Estimates for ideal, clean interfaces

estimated r2SCAN+rVV10 gives CaSb$_2$O$_6$ (11$\bar{2}$0) covered by TiS$_2$ (0001) an interfacial work of separation of 0.29 J/m^2.
estimated r2SCAN+rVV10 predicts that SrNbO$_3$ (010) covered by CuS$_2$ (110) has an interfacial work of separation of 1.92 J/m^2.
estimated r2SCAN+rVV10 predicts that Bi$_2$O$_3$ (010) covered by BaAg$_5$ (11$\bar{2}$1) (remark: this method failed a lab check: work of separation) has an interfacial work of separation of 0.78 J/m^2.
estimated r2SCAN+rVV10 gives Ti$_8$C$_5$ (01$\bar{1}$5) covered by Mg (10$\bar{1}$0) an interfacial work of separation of 2.43 J/m^2.
estimated r2SCAN+rVV10 predicts that SrZrN$_2$ (10$\bar{1}$4) covered by Ta (110) (remark: this method failed a lab check: work of separation) has an interfacial work of separation of 1.93 J/m^2.
estimated r2SCAN+rVV10 gives Pb$_3$O$_4$ (100) covered by cubic HfO$_2$ (110) an interfacial work of separation of 1.02 J/m^2.
estimated r2SCAN+rVV10 gives Ta$_2$Te$_3$ (20$\bar{1}$) covered by TiW (100) [bcc (100)] an interfacial work of separation of 1.68 J/m^2.
estimated r2SCAN+rVV10 predicts that K (110) on top of NaCl (001) (remark: this method failed a lab check: a work of adhesion's change between two substrates) has an interfacial work of separation of 0.23 J/m^2.
estimated r2SCAN+rVV10 gives CoAl(110) on B-ended HfB2(0001) (aluminium diboride structure) (remark: this method has passed no lab check, and failed one on pairs that react) an interfacial work of separation of 4.53 J/m^2.
estimated r2SCAN+rVV10 predicts that FeAl$_6$ (001) covered by TiSb$_2$ (110) has an interfacial work of separation of 2.05 J/m^2.
estimated r2SCAN+rVV10 gives InP (100) covered by Pt$_2$Si (112) (remark: this method failed a lab check: work of separation) an interfacial work of separation of 2.15 J/m^2.
estimated r2SCAN+rVV10 gives Cr(110) on PtSi(111) (MnP structure) (remark: this method has passed no lab check, and failed one on pairs that react) an interfacial work of separation of 3.43 J/m^2.